Estimates, from a fitted model

# ML-estimated modulus of rigidity [GPa]
TbH is 37.2
Ru₀.₄₆Rh₀.₅₄ (space group P6₃/mmc, No. 194) is 158
Ti₃V₂Co₃Pt₃ is 74
Ta3Ga2 is 102
Na4TiO4 is 28.0
Ru2O3 (space group I23) is 91
Fe0.02Zn0.98 is 41.5
Bi₀.₀₆O₂Ti₀.₉₄ (space group I4₁/amd, No. 141) is 65